* Nb4ZnFe (P4/mcc): ML-r2SCAN modulus of rigidity 65 GPa
* SrGa2Sn2 (I4/mmm, No. 139): ML-r2SCAN modulus of rigidity 10.8 GPa